Machine-learning estimates for real and hypothetical materials:

With ML-DFT (r2SCAN), we obtain for the (100) face of PdMnSr2O6 (I4/m, tetragonal) a surface energy per unit area of 1.20 J m⁻².

Calculations on the (001) face of AlTlPo2 (I4/mcm, tetragonal) with ML-r²SCAN+rVV10 yield a surface energy per unit area of 0.28 J m⁻².

Calculations on the (110) surface of Sr28Ga2GeTe22P7 (Pbcn) with ML-DFT (r2SCAN) yield a surface energy per unit area of 0.52 J m⁻².

Calculations on the (100) surface of Fe2CoB (Pnma) with ML-DFT (r2SCAN) yield a surface energy per unit area of 2.74 J m⁻².